Estimates, from a fitted model

# ML-estimated volume per atom [Å³]; ML-estimated thermal conductivity k [W/(cm K)]; ML-estimated formation enthalpy [eV/atom]; ML-estimated bulk modulus B [gigapascals]
Mn4.8Ru0.2C2 | 9.98 0.067 -0.11 180
SnP2 | 20.5 0.150 -0.13 52
CeGdB4 (Pbam, #55) | 12.58 0.229 -0.70 150
CoH15PdN5Cl4.7Br0.3 (Pna21, #33) | 11.70 0.0147 -0.56 18
NaBeN (P21/c) | 11.52 0.088 -0.76 72
Pr2N5H7C4O14 | 10.77 0.0126 -1.27 35
Tl4Si5Sb8Se24 | 27.6 0.0051 -0.38 24
NaH6IO7 | 9.92 0.0115 -0.90 26
Tl2FeSn3S8 | 25.0 0.0084 -0.54 29
RbC3N5O4 | 13.35 0.0221 -0.23 16
PCSeF11 | 14.49 0.0098 -2.10 10
ZrGe2Ni2 | 14.65 0.280 -0.64 150
ZnP3H5SNO2 | 13.50 0.0128 -0.64 18
Rb3Tc2Cl8 (P3121, #152) | 29.3 0.0075 -1.51 13
NbCoRuPt | 14.00 0.398 -0.37 270
AlGa | 17.89 0.95 -0.04 67
TiMn1.8Yb0.2 | 14.40 0.069 -0.24 120
RbMgSeO7Br | 15.74 0.0129 -1.21 29
Ag2CdGeSe4 | 25.8 0.0055 -0.35 49
La3TlNiSe7 (P63) | 26.0 0.0073 -1.58 52
Sn0.4Ca0.6Se | 26.9 0.0103 -1.47 47
Na6Sn2Se6O | 26.4 0.0087 -1.09 23
CaCH4ClO6 | 10.88 0.0121 -1.47 35
GaPb3S4Cl | 25.4 0.0071 -0.74 33